formula & space group & functional & resistivity at 300 K [μΩ cm] \\
\hline
TiP$_2$Cu & #59 & ML-r²SCAN & 30 \\
Zr$_5$V$_3$In$_4$AuC$_6$ & #194 & ML-r²SCAN & 35 \\
HfZr$_3$N$_4$ & #164 & ML-GGA-PBEsol & 23 \\
V$_2$CS$_2$ & #164 & ML-r²SCAN & 74 \\
Ni$_6$Zn$_2$N & #123 & ML-r²SCAN & 43 \\
Zr4Co3Ni & Im-3m & ML-r²SCAN & 28 \\
TiPt$_7$ & #123 & ML-r²SCAN & 19 \\
Ir$_8$O$_3$S$_2$ & #12 & ML-r²SCAN & 47 \\
ThPt & Cmcm & ML-r²SCAN & 15 \\
Mn$_3$NiN & #221 & ML-GGA-PBEsol & 98 \\
Y4Zr6Mn2Nb3Bi5 & P4/mmm & ML-GGA-PBEsol & 76 \\
Rh$_7$AsP$_3$ & #74 & ML-PBEsol with spin–orbit coupling & 37 \\
MnFeGe & P3m1 & ML-GGA-PBEsol & 55 \\
HfTa$_6$V$_{33}$Cd$_3$ & #14 & ML-r²SCAN & 165 \\
Ag$_2$TiAl & #10 & ML-PBEsol with spin–orbit coupling & 31 \\
Pt$_3$S$_4$ & #166 & ML-r²SCAN & 19 \\
Hf25Ta24Zn5Cr16 & P-4 & ML-r²SCAN & 126 \\
ZrMn$_2$B$_4$ & #71 & ML-GGA-PBEsol & 16 \\
La$_9$InAl$_2$ & #123 & ML-r²SCAN & 128 \\
TaMnAl & #74 & ML-r²SCAN & 61 \\
CaAgSb & #187 & ML-r²SCAN & 54 \\
BaSr2BiO6 & P4/mmm & ML-r²SCAN & 78 \\
BaHf$_2$Ag$_2$Ge$_2$Pt$_{14}$ & #63 & ML-PBEsol with spin–orbit coupling & 37 \\
Sr$_3$MnN$_4$ & #1 & ML-r²SCAN & 144 \\